Estimates, from a fitted model

Columns: ML-estimated volume per atom [Å³]; ML-estimated coefficient of linear thermal expansion [10⁻⁶/K]
Br4C4H8O2Te | 15.6 31
LaAu3C15N9F15 | 16.1 25
PrCu6Ag3Sn4O18 | 11.6 10
tetragonal Ru5Cu4Si4 (I4/m) | 12.7 11
Sc5S7 | 21 11
NdPdSb | 24 13
Ag3CsTe2 | 30 29
RbLi3GeO4 | 12.4 20
RbSrSb | 42 22
Na0.7Li0.3VO3 | 13.4 19
Ca3Ge2Sr | 29 17
Ba4Al6Ga6Ag6O25 | 14.8 7.2
triclinic P2W3C15O15 (P-1) | 17.1 10
orthorhombic DyAuS2 (Pnma) | 24 7.2
monoclinic MnH7C2PS8 (P21/c) | 16.2 22
Au3Te3I | 29 19